Estimates for ideal, clean interfaces

{"compound": "fcc Pt(110)/hexagonal AuSn(101̄1) interface", "method": "surrogate r2SCAN+rVV10", "work of separation [J/m²]": 3.35}